Machine-learning estimates (not calculations):

Calculations on V6MoTc2 (P-3m1) with ML-r2SCAN yield a C13 of 170 GPa.